Q: What does ML-r2SCAN+rVV10 give for SnO2-In2O3-ZnO-Ga2O3 glass (22.9 mol% In2O3, 15.7 mol% ZnO and 7.8 mol% Ga2O3, balance SnO2) (remark: a learned potential made the glass)?
A: The Young's modulus is 117 GPa.

Task: estimate the ML-r2SCAN+rVV10 result for La2O3-TiO2-HfO2-Ta2O5 glass (35.7 mol% La2O3, 18.2 mol% HfO2 and 4.2 mol% Ta2O5, balance TiO2) (remark: a learned potential made the glass).
Answer: Young's modulus 96 GPa

Task: estimate the ML-r2SCAN+rVV10 result for Se38Si33Te29 glass (remark: a learned potential made the glass).
Answer: Young's modulus 14.2 GPa

Task: estimate the ML-r2SCAN+rVV10 result for N51B31C18 glass (ρ = 2.855 g/cm³) (remark: a learned potential made the glass).
Answer: Young's modulus 384 GPa

Task: estimate the ML-r2SCAN+rVV10 result for Al2O3-SiO2-BaO glass (27.4 mol% Al2O3 and 20.4 mol% BaO, balance SiO2) (remark: a learned potential made the glass).
Answer: Young's modulus 73 GPa

Task: estimate the ML-r2SCAN+rVV10 result for amorphous Mo46Nb39Si15 oxide (remark: a learned potential made the glass).
Answer: Young's modulus 48.1 GPa

Task: estimate the ML-r2SCAN+rVV10 result for amorphous Ti69Pb31 oxide (remark: a learned potential made the glass).
Answer: Young's modulus 74 GPa

Task: estimate the ML-r2SCAN+rVV10 result for Se56In28Sr16 glass (remark: a learned potential made the glass).
Answer: Young's modulus 34.7 GPa

Task: estimate the ML-r2SCAN result for amorphous Zr64Y22Al14 (remark: a learned potential made the glass; the modulus is about 15% above a fully relaxed glass's).
Answer: Young's modulus 64 GPa

Q: What does ML-r2SCAN+rVV10 give for Si57C34O9 glass (ρ = 2.358 g/cm³) (remark: a learned potential made the glass)?
A: The Young's modulus is 151 GPa.

Q: What does ML-r2SCAN+rVV10 give for amorphous Si68Al32 oxynitride with 38% N (remark: a learned potential made the glass)?
A: The Young's modulus is 153 GPa.

Q: What does ML-r2SCAN+rVV10 give for Pb55As45 glass (remark: a learned potential made the glass)?
A: The Young's modulus is 28.1 GPa.

Task: estimate the ML-r2SCAN+rVV10 result for Y2O3-Ta2O5-TiO2 glass (44.2 mol% Ta2O5 and 7.7 mol% TiO2, balance Y2O3) (remark: a learned potential made the glass).
Answer: Young's modulus 107 GPa

Task: estimate the ML-r2SCAN+rVV10 result for In0.71Sn0.25Zn0.04O1.605 glass (remark: a learned potential made the glass).
Answer: Young's modulus 112 GPa

Q: What does ML-r2SCAN+rVV10 give for amorphous Hf58Al26Co16 oxide (remark: a learned potential made the glass)?
A: The Young's modulus is 147 GPa.

Task: estimate the ML-r2SCAN+rVV10 result for Ta2O5-HfO2 glass (46 mol% Ta2O5, balance HfO2) (remark: a learned potential made the glass).
Answer: Young's modulus 108 GPa